Values estimated by a neural network for materials that may not exist:

Compound & Symmetry & Functional & Largest gap in the phonon spectrum [cm^-1] \\
\hline
Sr$_{2}$MnTeO$_{6}$ & C2/m & ML-r2SCAN+U & 68 \\
Sr$_{3}$CaRhO$_{6}$ & R$\bar{3}$c & ML-r²SCAN & 18 \\
Al$_{2}$Fe$_{3}$As$_{4}$P$_{4}$ & P$\bar{4}$m2 & ML-r²SCAN & 12 \\
FeCd2(PO4)2 & P-1 & ML-r²SCAN & 262 \\
HfCl$_{2}$ & R3m & ML-r2SCAN+rVV10 & 29 \\
Ba3Mg3GaAu & P1 & ML-r²SCAN & 21 \\
CsCuO$_{2}$ & Cmcm & ML-r²SCAN & 103 \\
La$_{2}$ScTaS$_{6}$ & P2$_{1}$/c & ML-r²SCAN & 15 \\
SiTe & Cmc2$_{1}$ & ML-r2SCAN+rVV10 & 63 \\
Ga$_{2}$Te$_{2}$Se & Cc & ML-r2SCAN+rVV10 & 21 \\
Ba$_{2}$FeSbO$_{6}$ & Fm$\bar{3}$m & ML-r2SCAN+U & 62 \\
Al$_{5}$GaP$_{6}$ & P1 & ML-r²SCAN & 14 \\
ScPdSb & F$\bar{4}$3m & ML-r²SCAN & 18 \\
RbBaAsS$_{4}$ & C2/m & ML-r2SCAN+rVV10 & 111 \\
K$_{4}$NaLiP$_{18}$ & P1 & ML-r²SCAN & 61 \\
SbTe & Cmc21 & ML-r2SCAN+rVV10 & 7 \\
Bi$_{2}$Au$_{4}$O$_{5}$ & Pnna & ML-r²SCAN & 53 \\
Mg3Te & Pm-3n & ML-r²SCAN & 10 \\
Y$_{3}$AgSb$_{3}$Te$_{2}$ & P6/mmm & ML-r2SCAN+rVV10 & 3 \\
CdTe & I4$_{1}$md & ML-r2SCAN+rVV10 & 7 \\
MnCO3 (manganese(II) carbonate) & R-3 & ML-r2SCAN+U & 337 \\
SnSbBS$_{4}$ & P2$_{1}$ & ML-r2SCAN+rVV10 & 286 \\
SiBe$_{5}$ & F$\bar{4}$3m & ML-r²SCAN & 29 \\
Si4Hf3Al & P4/mmm & ML-r²SCAN & 20 \\